Machine-learning estimates for materials that may not exist

With ML-r2SCAN+rVV10, we obtain for R-3m TlBiTe2 (0001) deposited on Fm-3m K2O (111) (remark: this method failed a lab check) a work of separation of 0.59 J m⁻².

With ML-r2SCAN+rVV10, we obtain for R32 Ni3Se2 (01-12) deposited on P21/c La2Si2O7 (001) (remark: this method failed a lab check) a work of separation of 0.69 J m⁻².

With ML-r2SCAN+rVV10, we obtain for F-43m CdSe (110) deposited on P63mc AlN (10-10) (remark: this method failed a lab check) a work of separation of 0.97 J m⁻².

Calculations on Pm-3m LuMg (110) deposited on R-3c Al2O3 (01-12), coincidence cell 2 with ML-r2SCAN+rVV10 (remark: this method failed a lab check) yield a work of separation of 1.75 J m⁻².

With ML-r2SCAN+rVV10, we obtain for F-43m InAs(110) on Cmcm CrB(111) (remark: this method failed a lab check) a work of separation of 1.64 J m⁻².

Calculations on P63/mmc Os (10-10) deposited on Fd-3m LaRu2 (111) with ML-r2SCAN+rVV10 (remark: this method failed a lab check) yield a work of separation of 3.99 J m⁻².

Calculations on P-31m Ta2N (0001) deposited on P21/m PbTi3O7 (001) with ML-r2SCAN+rVV10 (remark: this method failed a lab check) yield a work of separation of 2.92 J m⁻².

With ML-r2SCAN+rVV10, we obtain for Pmn21 Cu2MgSiS4 (010) deposited on Fm-3m CaF2 (110), coincidence cell 2 (remark: this method failed a lab check) a work of separation of 0.41 J m⁻².

With ML-r2SCAN+rVV10, we obtain for Fm-3m RbF (100) deposited on R-3m CaGa2As2 (11-20) (remark: this method failed a lab check) a work of separation of 0.46 J m⁻².

With ML-r2SCAN+rVV10, we obtain for P42/mnm MgF2 (110) deposited on Fm-3m TaN (100), coincidence cell 2 (remark: this method failed a lab check) a work of separation of 0.89 J m⁻².

With ML-r2SCAN+rVV10, we obtain for Fm-3m Cu(100) on Pm-3m ScAl3(100) (remark: this method failed a lab check) a work of separation of 3.15 J m⁻².

Calculations on Fd-3m MgAl2O4 (100) deposited on P63/mmc InSe (0001) with ML-r2SCAN+rVV10 (remark: this method failed a lab check) yield a work of separation of 0.37 J m⁻².